Approximate values from a learned model (not first-principles results)

Formula & Functional & Interfacial energy σ [J m-2] \\
\hline
ZrSi on F-terminated diamond(110) & ML-DFT-r2SCAN & -3.55 \\
Pd$_3$Pb/ZnS(001) interface & ML-DFT-r2SCAN & 0.97 \\
MoB/3C-SiC(001) interface & ML-DFT-r2SCAN & 2.18 \\
LaS/N-terminated diamond(111) interface & ML-DFT-r2SCAN & 3.75 \\
LuSi on diamond(110) & ML-DFT-r2SCAN & 3.79 \\
PdGe/InGaP$_2$(001) interface & ML-DFT-r2SCAN & 0.76 \\
ScRh/O-terminated diamond(001) interface & ML-DFT-r2SCAN & -5.88 \\
Nb3Ir on Ga2AsSb(001) & ML-DFT-r2SCAN & 0.86 \\
NbAu$_2$/4H-SiC(000-1) interface & ML-DFT-r2SCAN & 1.78 \\
LuSi/AlGaN$_2$(000-1) interface & ML-DFT-r2SCAN & 0.22 \\
WB$_2$/c-BN(001) interface & ML-DFT-r2SCAN & 4.51 \\
Hf$_5$Si$_3$/Si(111) interface, with Sc segregation & ML-DFT-r2SCAN & 0.53 \\
TaPt3 on InGaP2(001) & ML-DFT-r2SCAN & 0.85 \\
ZrRu$_2$/BeTe(110) interface & ML-DFT-r2SCAN & 0.53 \\
Ni$_2$In$_3$/F-terminated diamond(111) interface & ML-DFT-r2SCAN & -4.81 \\
TiRh$_3$/InP(001) interface & ML-DFT-r2SCAN & -0.15 \\
Rh3Te2 on H-terminated diamond(001) & ML-DFT-r2SCAN & 0.88 \\
PdIn/ZnO(0001) interface & ML-DFT-r2SCAN & 1.15 \\
RuZn$_3$/AlN(000-1) interface & ML-DFT-r2SCAN & 1.84 \\
Ag on GaSb(001) & ML-DFT-r2SCAN & 0.67 \\
ErPt2 on GaN(0001) & ML-DFT-r2SCAN & 1.06 \\
CrSi on AlP(001) & ML-DFT-r2SCAN & 1.80 \\
ScSi/N-terminated diamond(110) interface & ML-DFT-r2SCAN & 4.35 \\
YRh on AlN(10-10) & ML-DFT-r2SCAN & 1.42 \\